## rhombohedral NaMnP [R-3m], point defect V<sub>P</sub>
ML-r2SCAN with HSE06 band edges results
remark: further charges may be stable
acceptor ionization energy (-/0): 1.40 eV

## junction between β-Al<sub>1.25</sub>In<sub>0.25</sub>Ga<sub>0.5</sub>O<sub>3</sub> and β-AlGa<sub>0.5</sub>In<sub>0.5</sub>O<sub>3</sub>, (001) orientation, at the in-plane lattice constant of β-Al<sub>0.5</sub>Ga<sub>1.5</sub>O<sub>3</sub>
an ML model of a dielectric-dependent hybrid + SOC results
remark: this method failed a lab check
conduction band discontinuity ΔE<sub>c</sub> (positive if higher in β-AlIn<sub>0.5</sub>Ga<sub>0.5</sub>O<sub>3</sub>): -0.57 eV

## Hf3ZrO8 [P-1], O migration by the vacancy mechanism, charge: -2, path: the easiest
ML-HSE06 on a learned potential's paths results
migration barrier: 0.80 eV

## AuSn5Sb4 [I4/mmm], (001) surface
ML-r2SCAN+rVV10 results
workfunction: 4.36 eV

## junction between Ge<sub>0.125</sub>Si<sub>0.875</sub> and Ge<sub>0.71875</sub>Si<sub>0.28125</sub>, (110) orientation, at the in-plane lattice constant of GaAs
ML-HSE06 + SOC results
remark: this method failed a lab check
valence band discontinuity ΔE<sub>v</sub> (positive if higher in Si<sub>0.875</sub>Ge<sub>0.125</sub>): -0.33 eV

## monoclinic N<sub>2</sub>RhIrAs<sub>2</sub> [Pm]
ML-HSE06 results
estimated bandgap energy: 0.48 eV

## LaB<sub>6</sub>(111) [Pm-3m] with a SnTe(110) [Fm-3m] overlayer, lattice match 2
ML-r2SCAN+rVV10 results
remark: this method failed a lab check
work of separation (WoS): 0.68 J/m²

## YBS3 [R-3c]
ML-r2SCAN results
r2SCAN-calculated ε<sub>inf</sub>: 5.42

## monoclinic Y<sub>6</sub>In<sub>2</sub>PSe<sub>3</sub> [C2/m]
ML-r2SCAN results
shear modulus G: 37.4 GPa

## rhombohedral Co<sub>2</sub>MoPF<sub>12</sub> [R-3]
ML-HSE06 results
electronic dielectric constant: 2.28

## Cs2TeS2 [P4/nnc]
ML-r2SCAN results
electronic dielectric constant: 4.59

## monoclinic Mg<sub>3</sub>SrZn [C2/m]
ML-r2SCAN results
E<sub>form</sub>: -0.08 eV atom⁻¹

## monoclinic Na<sub>2</sub>Ga<sub>2</sub>Te<sub>3</sub> [C2/m], point defect V<sub>Te</sub><sup>×</sup>, in the tellurium-rich limit
ML-r2SCAN results
formation enthalpy: 2.22 eV

## monoclinic La<sub>5</sub>Pd<sub>2</sub>Ge<sub>5</sub> [C2/m]
ML-HSE06 results
estimated bandgap energy: 0.00 eV

## AlGa2Cu2AgSe3S3 [I212121]
ML-HSEsol results
low-frequency dielectric constant: 9.1

## triclinic RbAuI<sub>6</sub> [P-1], point defect V<sub>I</sub><sup>×</sup>, in the iodine-rich limit
ML-r2SCAN+rVV10 results
formation enthalpy: 0.78 eV